Machine-learning estimates, not calculations

## cubic indium oxide, complex of a N interstitial and a vanadium interstitial
ML-estimated hybrid DFT (HSE06) results
remark: shallow levels aren't counted
(4+/2+) defect level above the top of the valence band: 0.65 eV

## alpha-alumina in R-3c, Cl(O)-I(O)
ML-predicted hybrid DFT (HSE06) results
remark: shallow levels aren't counted
(4+/3+) defect level above the top of the valence band: 0.12 eV

## rutile tin dioxide in P42/mnm, B(Sn)-Nb(Sn)
estimated hybrid DFT (HSE06) results
remark: shallow levels aren't counted
(2+/+) defect level above the top of the valence band: 0.21 eV

## monoclinic gallium oxide, Cl(O)-Cu(i)
ML-hybrid DFT (HSE06) results
remark: shallow levels aren't counted
(2+/0) defect level above the top of the valence band: 3.68 eV

## A-type lanthanum oxide, Al(La)-Nb(La)
ML-hybrid DFT (HSE06) results
remark: shallow levels aren't counted
(3+/2+) defect level above the top of the valence band: 0.41 eV

## 3C-silicon carbide in F-43m, Cl(C)-Cl(C)
ML-estimated hybrid DFT (HSE06) results
remark: shallow levels aren't counted
(3+/2+) defect level above the top of the valence band: 1.26 eV

## alpha-quartz silica in P3221, As(Si)-Te(O)
ML-predicted hybrid DFT (HSE06) results
remark: shallow levels aren't counted
(3+/2+) defect level above the top of the valence band: 0.15 eV

## silicon (Si), Te(Si)-Mn(i)
ML-predicted hybrid DFT (HSE06) results
remark: shallow levels aren't counted
(2+/+) defect level above the top of the valence band: 0.3 eV

## α-quartz GeO2 in P3121, Cd on Ge's site next to S on O's site
ML-hybrid DFT (HSE06) results
remark: shallow levels aren't counted
(-/2-) defect level above the top of the valence band: 3.59 eV

## polar orthorhombic hafnium oxide in Pca21, Cd(Hf)-I(O)
surrogate hybrid DFT (HSE06) results
remark: shallow levels aren't counted
(-/3-) defect level above the top of the valence band: 5.44 eV

## HZO (HfZrO4) in Pc, As(O)-Zn(Zr), ordered alloy structure
surrogate hybrid DFT (HSE06) results
remark: shallow levels aren't counted
(+/-) defect level above the top of the valence band: 2.81 eV

## baddeleyite (zirconia), Ba(Zr)-Cu(i)
ML-hybrid DFT (HSE06) results
remark: shallow levels aren't counted
(+/0) defect level above the top of the valence band: 1.16 eV

## cubic Y2O3 in Ia-3, As on O's site next to interstitial Be
estimated hybrid DFT (HSE06) results
remark: shallow levels aren't counted
(5+/3+) defect level above the top of the valence band: 1.35 eV

## IGZO (InGaZnO4) in P2/m, Si(Ga)-V(Ga), ordered alloy structure
surrogate hybrid DFT (HSE06) results
remark: shallow levels aren't counted
(+/2-) defect level above the top of the valence band: 1.38 eV

## beta-silicon nitride, complex of a Li interstitial and a vanadium interstitial
ML-hybrid DFT (HSE06) results
remark: shallow levels aren't counted
(0/-) defect level above the top of the valence band: 4.7 eV

## BN in F-43m, Si on N's site next to interstitial Mn
ML-estimated hybrid DFT (HSE06) results
remark: shallow levels aren't counted
(2+/+) defect level above the top of the valence band: 1.8 eV

## magnesium oxide (MgO), C(O)-Lu(Mg)
surrogate hybrid DFT (HSE06) results
remark: shallow levels aren't counted
(7+/5+) defect level above the top of the valence band: 0.4 eV

## tetragonal tin monoxide, C(O)-Mn(i)
ML-predicted hybrid DFT (HSE06) results
remark: shallow levels aren't counted
(2+/+) defect level above the top of the valence band: 0.42 eV

## 2H-molybdenum disulfide in P63/mmc, Be(Mo)-Mg(Mo)
ML-predicted hybrid DFT (HSE06) results
remark: shallow levels aren't counted
(0/-) defect level above the top of the valence band: 0.35 eV

## cubic diamond (carbon), Cl(C)-Na(i)
ML-predicted hybrid DFT (HSE06) results
remark: shallow levels aren't counted
(-/2-) defect level above the top of the valence band: 5.2 eV

## hafnon (hafnium silicate), B(Si)-Cd(Si)
ML-predicted hybrid DFT (HSE06) results
remark: shallow levels aren't counted
(0/-) defect level above the top of the valence band: 1.22 eV

## zinc-blende SiGe, Pd(Si)-Ge(i), ordered alloy structure
ML-hybrid DFT (HSE06) results
remark: shallow levels aren't counted
(0/-) defect level above the top of the valence band: 0.89 eV